Hf2TaAl5 (space group I4/mmm) by ML-r²SCAN → unscreened Drude ħω_p 4.49 eV
NaCl(100) (Fm-3m)/AlGaN2(100) (Pmc2_1) [wurtzite (11-20)] interface by ML-r2SCAN+rVV10 → interface dipole barrier -1.67 eV